Surrogate-model predictions

Formula, Method, Work of separation per unit area [J/m²]
P-31c Ti6O(0001) on P4/mmm CoPt(100), ML-r2SCAN+rVV10, 5.4